Properties predicted by machine learning for possibly hypothetical materials.

Task: estimate the ML-HSE06 + spin-orbit coupling result for the In0.4375Ga0.5625As0.9375Sb0.0625/Hg0.1875Zn0.5625Cd0.25S0.4375Se0.4375Te0.125 heterojunction grown on GaAs(001) (remark: this method failed a lab check).
Answer: valence band offset ΔE_v (positive if lower in Hg0.1875Zn0.5625Cd0.25S0.4375Se0.4375Te0.125) 0.84 eV

Q: What does ML-r²SCAN give for PtIrO4 (platinum iridium oxide) (No. 65)?
A: The predicted band gap is 0.00 eV.

Task: estimate the ML-HSE06 + spin-orbit coupling result for the ZnCdSe (Zn fraction 0.6875)/Al0.625Ga0.375As0.5Sb0.5 heterojunction grown on InP(001) (remark: this method failed a lab check).
Answer: conduction band offset ΔE_c (positive if lower in Zn0.6875Cd0.3125Se) 0.78 eV

Q: What does ML-HSE06 give for LiFe2SbO6 (No. 146)?
A: The predicted band gap is 3.64 eV.

Task: estimate the ML-r²SCAN result for the (1 1 1) facet of Nb-V-Fe compound Nb4V3Fe (No. 229).
Answer: surface energy per unit area 2.56 J/m^2

Task: estimate the ML-r²SCAN result for W-doped Pd at 450 K.
Answer: free energy of grain boundary segregation -0.17 eV

Task: estimate the ML-r²SCAN+U and HSE06 result for Mn3(BO3)2 (manganese orthoborate) (No. 58).
Answer: ε_s 10.0

Q: What does ML-r²SCAN+rVV10 with HSE06 band edges give for an aluminum vacancy (VAl) in Al5Sb3Te3 (No. 25) (in the growth that favours it most) (remark: further charges may be stable)?
A: The E_form (E_F at midgap) is 1.52 eV.

Task: estimate the ML-r²SCAN result for Te/Zr site exchange in Y2ZrTeO6 (No. 107) (charge: 0).
Answer: ΔE for site exchange of a nearby atom pair 1.98 eV

Task: estimate the ML-r²SCAN+rVV10 with HSE06 band edges result for rhombohedral Al2O3(0001) with a Pd(100) overlayer (remark: this method failed a lab check).
Answer: Schottky barrier Φ_n 5.17 eV

Q: What does ML-r²SCAN+rVV10 give for a neutral cesium vacancy (VCs) in CsCu3Ge4Si3S12 (No. 218) (Cs-rich)?
A: The E_form is 3.59 eV.

Task: estimate the ML model of a learned potential result for glassy Se57Ge34As9.
Answer: mass density (ρ) 4.33 g/cm³